Surrogate-model predictions for materials that may not exist (not first-principles results):

Calculations on InIr6Te (P4/mmm) with ML-DFT (r2SCAN) yield a transverse speed of sound of 2.30 km s⁻¹.
Calculations on TiC6O2Br4 (P212121) with ML-DFT (r2SCAN) yield a transverse speed of sound of 1.47 km s⁻¹.
With ML-DFT (r2SCAN), we obtain for Y3SbP2 (P-3m1) a transverse speed of sound of 3.25 km s⁻¹.
With ML-DFT (r2SCAN), we obtain for In4CuPd4Pt3 (Cmcm) a transverse speed of sound of 1.90 km s⁻¹.
With ML-DFT (r2SCAN), we obtain for Al5P3Te3 (Pmm2) a transverse speed of sound of 3.05 km s⁻¹.
With ML-r2SCAN+rVV10, we obtain for SrLaCuS3 (Pnma) a transverse speed of sound of 2.71 km s⁻¹.
Calculations on LaZrNb4Tc4C2 (Pmma) with ML-DFT (r2SCAN) yield a transverse speed of sound of 3.17 km s⁻¹.
With ML-DFT (r2SCAN), we obtain for ZrNiRh2 (P4/mmm) a transverse speed of sound of 3.12 km s⁻¹.